Predictions of a model fitted to DFT for known or invented materials (not calculations):

formula & space group & method & static ε$_{r}$ \\
\hline
Sr$_{3}$Mn$_{2}$Si$_{3}$O$_{12}$ & #88 & ML-r²SCAN+U and PBEsol+U & 11.6 \\
Ca$_{3}$TeO$_{2}$ & #164 & ML-r²SCAN and r²SCAN+rVV10 & 13.9 \\
MgAgBiSe$_{3}$ & #11 & ML-r2SCAN meta-GGA & 46.6 \\
CdIn$_{4}$I$_{6}$ & #128 & ML-r²SCAN and r²SCAN+rVV10 & 48.5 \\
Nd$_{2}$CoMnO$_{6}$ & #14 & ML-r²SCAN+U and HSE06 & 18.7 \\
BaSr$_{3}$Zr$_{4}$Ta$_{8}$O$_{32}$ & #1 & ML-HSE06 hybrid DFT & 36.7 \\
NdCuOTe & P4/nmm & ML-r2SCAN meta-GGA & 17.8 \\
BAsO$_{3}$Se & #1 & ML-r²SCAN+U, with HSE06's ε∞ & 6.09 \\
ErTmNb$_{2}$F$_{16}$ & #11 & ML-r²SCAN and r²SCAN+rVV10 & 7.6 \\
C$_{6}$H$_{14}$ClNO & #4 & ML-r2SCAN meta-GGA & 4.04 \\
H$_{8}$TaSb$_{7}$O$_{24}$ & #146 & ML-r2SCAN meta-GGA & 10.5 \\
Sr$_{2}$TaAg$_{7}$GeSe$_{6}$O$_{3}$ & #14 & ML-HSE06 hybrid DFT & 15.0 \\
RbGdZnF$_{6}$ & #62 & ML-PBE0 & 8.8 \\
IrSe$_{3}$P$_{2}$ & #1 & ML-r2SCAN meta-GGA & 14.4 \\
Tb$_{2}$MgS$_{4}$ & #122 & ML-r²SCAN and r²SCAN+rVV10 & 22.2 \\
FeSbO4 & P2/c & ML-r²SCAN+U, with HSE06's ε∞ & 15.1 \\
Sr$_{2}$Ti$_{7}$O$_{16}$ & #148 & ML-r2SCAN meta-GGA & 83 \\
AtRuC3BrO3 & P-4 & ML-r2SCAN meta-GGA & 5.50 \\
K2CoS2 & Ibam & ML-r²SCAN+rVV10 and HSE06 & 6.9 \\
MnNiF5 & P-31c & ML-r²SCAN+U and HSE06 & 5.92 \\
dizinc pyrophosphate (Zn$_{2}$P$_{2}$O$_{7}$) & #12 & ML-r²SCAN and HSE06 & 12.8 \\
NiZrTa2O8 & P2 & ML-HSE06 hybrid DFT & 24.0 \\
K$_{2}$SrO$_{2}$ & #164 & ML-r2SCAN meta-GGA & 12.5 \\
FeGe(ScO$_{3}$)$_{2}$ & #2 & ML-r²SCAN+U and HSE06 & 15.0 \\
Zn$_{3}$Fe$_{2}$Al$_{4}$Te$_{12}$ & #121 & ML-r²SCAN and r²SCAN+rVV10 & 11.4 \\
InFeAg$_{2}$F$_{10}$ & #8 & ML-r²SCAN+U and HSE06 & 7.6 \\
Rb2MnSi2S6 & P21/c & ML-r²SCAN+rVV10 and HSE06 & 7.2 \\
ZnHgTe$_{2}$ & #148 & ML-r²SCAN and r²SCAN+rVV10 & 15.1 \\
Zn$_{2}$FeSb$_{2}$O$_{8}$ & #15 & ML-r²SCAN+U and HSE06 & 11.2 \\
Hf$_{2}$TiO$_{6}$ & #12 & ML-r²SCAN+U, with HSE06's ε∞ & 27.8 \\
YAsO$_{3}$ & #14 & ML-r²SCAN and r²SCAN+rVV10 & 11.6 \\
LiMg$_{2}$AlS$_{4}$ & #82 & ML-r²SCAN and r²SCAN+rVV10 & 6.28 \\